{"formula": "rhombohedral Zr8C3OY4", "sg": "R-3m, #166", "xc": "ML-r2SCAN", "interband part of Im ε(ω) at a photon energy of 0.5 eV": 54}
{"formula": "YMn2Si3", "sg": "Cmcm", "xc": "ML-r2SCAN", "mean ε2 over 800–2500 nm (interband only, no Drude term)": 29.6}
{"formula": "tetragonal Li2MgSnSe4", "sg": "I-4, #82", "case": "Li monovacancy (VLi)", "xc": "ML-HSE06", "remark": "further charges may be stable", "E_CBM - E(−/0) [eV]": 2.15}
{"formula": "amorphous Ge19Sb19As10Se52", "xc": "ML-r²SCAN+rVV10", "remark": "a learned potential made the glass", "mean coordination number": 2.7}
{"formula": "triclinic Ba5U5Cu4Ag6Se20", "sg": "P-1, #2", "xc": "ML-r²SCAN+rVV10 shifted to the HSE06 gap", "Δn(589 nm)": 0.38}
{"formula": "cubic Ba2HfSnO6", "sg": "Fm-3m, #225", "xc": "ML-r²SCAN+rVV10", "electron effective mass m_n* (density of states) [m_e]": 0.45}
{"formula": "tetragonal Cs3P", "sg": "P4_1, #76", "xc": "ML-r²SCAN+rVV10", "bulk-to-shear modulus ratio": 2.30}
{"formula": "amorphous Ga–Ge–Sb–Se (5 at.% Ga, 16 at.% Ge, 18 at.% Sb and 61 at.% Se)", "xc": "ML-r²SCAN+rVV10", "remark": "a learned potential made the glass", "mean coordination number": 2.7}
{"formula": "rhombohedral Fe2W2O9", "sg": "R-3c, #167", "xc": "ML-r²SCAN+U", "ZPE [meV per atom]": 71.0}
{"formula": "tetragonal Ti10GaSi2Ir2Pt9", "sg": "I-4m2, #119", "xc": "ML-r2SCAN", "bulk modulus [GPa]": 208}
{"formula": "tetragonal SrClF", "sg": "P4/nmm, #129", "xc": "ML-r²SCAN+rVV10", "density ρ [g/cm^3]": 3.98}
{"formula": "monoclinic ZnV2Si4O12", "sg": "C2, #5", "xc": "ML-r²SCAN+U", "m_h* (∥ c) [m_e]": 10.1}
{"formula": "S2O3", "sg": "Fd-3m", "xc": "ML-r2SCAN", "longitudinal sound velocity [km/s]": 3.52}
{"formula": "trigonal Y2O2(O2)", "sg": "P3_121, #152", "xc": "ML-r2SCAN", "estimated change in the smallest direct energy gap per unit volumetric strain [eV]": -2.21}
{"formula": "orthorhombic CaRh2GeC", "sg": "Cmcm, #63", "xc": "ML-r2SCAN", "reflectivity at the bottom of the spectral dip [%]": 45.1}
{"formula": "hexagonal Ta3GaB2", "sg": "P6_3/mmc, #194", "xc": "ML-r2SCAN", "lattice vibrational free energy at 1000 K [meV per atom]": -280}
{"formula": "La6RuRh2Pd", "sg": "R3", "xc": "ML-r2SCAN", "interband part of Im ε(ω) at a photon energy of 0.5 eV": 50}
{"formula": "tetragonal Hf2V2Ru", "sg": "I4/mmm, #139", "xc": "ML-r2SCAN", "C12 [GPa]": 80}
{"formula": "orthorhombic Rb2PdSb2", "sg": "Cmcm, #63", "xc": "ML-r²SCAN+rVV10", "bulk modulus [GPa]": 20}
{"formula": "AlN(10-10) [P6_3mc]/SrZn2P2(0001) [P-3m1] junction", "xc": "ML-r²SCAN+rVV10", "minimum interfacial distance [angstrom]": 1.99}
{"formula": "C8H9N3O2", "sg": "P-1", "xc": "ML-r2SCAN", "electron-polaron mass m_pol [m_e]": 7.3}
{"formula": "NiGa2Te4", "sg": "P-42m", "xc": "ML-HSE06", "estimated band gap with SOC [eV]": 0.78}
{"formula": "SrGeOS2", "sg": "P212121", "case": "at 300 K", "xc": "ML-r2SCAN", "median mean free path of heat carriers [nm]": 16.2}
{"formula": "rhombohedral SrPdNi2", "sg": "R3m, #160", "xc": "ML-r2SCAN", "plasmonic figure of merit −ε′/ε″ at 633 nm": 0.21}